1. ZnGa (C2/m): ML-DFT-r2SCAN E_form 0.07 eV/atom
2. Al₁₂In₃GaAs₁₆ (Ama2): ML-r²SCAN+rVV10 (remark: without LO-TO splitting) maximum zone-center phonon frequency (no LO-TO splitting) 388 cm⁻¹